Predictions of a model fitted to DFT for possibly hypothetical materials (not calculations)

With ML-r²SCAN with HSE06 band edges, we obtain for the point defect Mg_Al in Gd4Al2O9 (P-3m1, No. 164) (growth conditions giving the lowest defect formation energy) (remark: further charges may be stable) a formation energy with Fermi level in mid gap of -0.1 eV. With ML-DFT-r2SCAN, we obtain for Al3CrS6 (R3, No. 146) a hole mass of 1.4 m_e. With ML-r²SCAN+rVV10, we obtain for monolayer ZrS2 in contact with Cu(111) a unrelaxed work of separation of 1.2 J/m². With ML-r²SCAN with hybrid band edges, we obtain for the a-Ti0.6Sm0.4O1.31P0.33/GaN interface (remark: a learned potential made the glass; this method failed a lab check; 4f levels left out) an electron barrier of 1.0 eV.